Values estimated by a neural network (not calculations).

Pnma SnSe(100) on Ia-3 Dy2O3(110) was studied in ML-r²SCAN+rVV10 with HSE06 band edges (remark: 4f levels left out), where its band offset VBM(SnSe) − VBM(Dy₂O₃) equals 2.86 eV.
Within ML-r²SCAN+rVV10 with HSE06 band edges, a Li₃PO₄ (100) (Pnma)/Y₂Si₂O₇ (110) (C2/m) stack is found to have a band offset VBM(Li₃PO₄) − VBM(Y₂Si₂O₇) of -0.37 eV.